## GaIn$_{2}$Hf$_{3}$ (space group I4mm)
ML-r2SCAN results
G-modulus: 56 GPa

## SnYCsTe$_{3}$ (space group P2$_{1}$/m)
ML-r²SCAN+rVV10 results
G-modulus: 12.5 GPa

## AgTe$_{6}$Al$_{3}$ (space group P-3m1)
ML-r2SCAN results
G-modulus: 10.3 GPa

## Cu3Ge2P4S18 (space group Imm2)
ML-r2SCAN results
G-modulus: 10.2 GPa

## NiTlO (space group I4mm)
ML-r²SCAN+rVV10 results
G-modulus: 19.7 GPa

## CsNb12C8S8 (space group P-3m1)
ML-r2SCAN results
G-modulus: 33.4 GPa

## Na$_{2}$N$_{2}$O$_{3}$·H$_{2}$O (space group Pbcm)
ML-r2SCAN results
G-modulus: 15.0 GPa

## NdO$_{2}$H$_{2}$Cl (space group Cmcm)
ML-r²SCAN+rVV10 results
G-modulus: 29.0 GPa